Estimates, from a fitted model

For each compound: ML-estimated ionization energy [eV]; ML-estimated band gap energy [eV]
Ge2Bi2Se3S2 5.8, 0.80
H4C4ClF 7.6, 4.95
Na3BiSe3 5.3, 1.51
BeSnAs2 5.2, 1.20
Sn2SbS1.7Se0.3I3 5.5, 1.57
Cd2.9In0.1As2 4.9, 0.38
CaCuTeF 4.9, 2.71
Sr3Zn9GaP9 4.7, 1.25